Values estimated by a neural network for materials that may not exist (not simulated directly).

According to ML-r²SCAN, a (1 1 -1) slab of Hf5Ta6Si4As4 (C2/m) has a surface energy of 1.95 J/m².

At the ML-r²SCAN level, a (1 0 0) slab of melilite-type Er2Be2SiO7 shows a surface energy of 1.46 J/m².